Surrogate-model predictions

Compound & Case & Theory & Result \\
\hline
tetragonal SrTiO3 & F_O-Ga_Sr pair & ML-estimated HSE06 & binding energy (positive if they attract) (between neutral defects) 0.35 eV \\
Hf0.5Zr0.5O2 in hafnia's polar orthorhombic form, with Hf and Zr in alternate (001) planes & empty Hf lattice site as a nearest neighbour of interstitial Co & ML-predicted HSE06 & binding energy (positive if they attract) (v_Hf(-3) + Co_i(+2) → v_Hf–Co_i(-1)) 4.12 eV \\